Estimates, from a fitted model

Columns: ML-estimated elastic constant C44 [GPa]; ML-estimated thermal conductivity κ [W/(m K)]; ML-estimated atomic volume [Å³]; ML-estimated temperature of fusion [kelvin]
Ho2Si2Se7: 20.2 1.3 25.8 1383
Fe2Sb3O10: 98 18 11.16 1662
Sb5.4Te1.6Mo3: 76 4.0 22.4 1497
NbGaCl8: 6.4 1.1 27.9 418
Ca3P2: 29.1 3.9 27.0 1817
Ta7Ge: 90 9 17.70 2447
Fe3.3In0.75Mg0.25: 61 13 13.82 1444
C0.3N0.7: 5.7 9 12.53 377
Ni0.22Zn0.78O: 73 8 10.03 1893
Cd2Ge: 26.4 12 22.7 711
Fm-3m PO: 8.7 10 16.28 570
LiCdF3: 25.6 2.6 11.72 1099
HfTe0.08S1.92: 12.5 4.8 22.9 1751
Mn3Ga2(SiO4)3: 83 3.6 10.16 1711
GaVO4: 50 3.9 11.91 1305
SiTi3: 67 12 15.87 1998
Cs2Se: 4.90 0.78 44.1 919
OTe: 27.1 4.3 18.92 919
Ir3As5.95Te1.05: 85 9 18.70 1535
LaPSe4: 18.3 1.2 27.7 1222
Mn2.86InPt0.14: 58 4.5 15.81 1340
Fm-3m MnPdNi2: 108 71 12.84 1574
CeIn: 33.8 6.4 29.7 1500
HfRh2: 109 11 15.79 2124